Estimates from a network trained on simulations for known or invented materials (not calculations).

Q: What does ML-r2SCAN give for a neutral Ba vacancy in Ba2Lu2Zn3S8 in Cmcm (Ba-rich)?
A: The formation energy is 7.29 eV.

Q: What does ML-r2SCAN+U give for the neutral O vacancy (V_O) in K2PbOTe in P-1 (O-rich)?
A: The formation energy is 3.83 eV.

Task: estimate the ML-r2SCAN result for the neutral Te vacancy (V_Te) in KLa2AlCd2Te6As in P-1 (Te-rich).
Answer: formation energy 1.22 eV

Q: What does ML-r2SCAN give for the neutral Gd vacancy (V_Gd) in GdCu3 in P3m1 (Gd-rich)?
A: The formation energy is 2.33 eV.

Q: What does ML-r2SCAN give for the neutral Cu vacancy (V_Cu) in Ti4CuZn in P4/mmm (Cu-rich)?
A: The formation energy is 1.34 eV.

Q: What does ML-r2SCAN give for a neutral Be vacancy in Ir2Be5 in P21 (Be-rich)?
A: The formation energy is 1.30 eV.

Task: estimate the ML-r2SCAN+U result for a neutral S vacancy in Ca17S4(AsS6)2(AsS4)4 in P2/m (S-rich).
Answer: formation energy 0.20 eV

Q: What does ML-r2SCAN give for the neutral O vacancy (V_O) in Sr6MgO8 in Fm-3m (O-rich)?
A: The formation energy is 0.31 eV.

Q: What does ML-r2SCAN+rVV10 give for a neutral N vacancy in V2Ge2N in P63/mmc (N-rich)?
A: The formation energy is 2.71 eV.

Task: estimate the ML-r2SCAN result for the neutral Ag vacancy (V_Ag) in Rh5AgSn2 in P4/mmm (Ag-rich).
Answer: formation energy 0.84 eV

Q: What does ML-r2SCAN+rVV10 give for the neutral Al vacancy (V_Al) in Ag2GaAlTe4 in I-4 (Al-rich)?
A: The formation energy is 2.91 eV.

Q: What does ML-r2SCAN+rVV10 give for the neutral vanadium vacancy (Vac_V) in Mn2VS4 in Cmmm (V-rich)?
A: The formation energy is 4.02 eV.

Task: estimate the ML-r2SCAN+rVV10 result for the neutral Te vacancy (V_Te) in Sc3Bi2Te in C2/m (Te-rich).
Answer: formation energy 4.04 eV

Task: estimate the ML-r2SCAN result for the neutral Ge vacancy (V_Ge) in Ga2GeTe in I-42d (Ge-rich).
Answer: formation energy 2.28 eV

Q: What does ML-r2SCAN give for the neutral Y vacancy (V_Y) in Y2Rh4Ga3 in C2/m (Y-rich)?
A: The formation energy is 3.95 eV.

Q: What does ML-r2SCAN give for the neutral Si vacancy (V_Si) in Pr2PtSi3 in P6/mmm (Si-rich)?
A: The formation energy is 2.41 eV.